rhombohedral zinc metagermanate (ZnGeO3) in R3c, chromium dopant on a zinc site by ML-r2SCAN with HSE06 band edges (remark: further charges may be stable) → (0/+1) donor level above the valence band 3.29 eV
tetragonal Cu2SrO2 in I41/amd, bromine dopant on an oxygen site by ML-r2SCAN with HSE06 band edges (remark: further charges may be stable) → (0/+1) donor level above the valence band 2.21 eV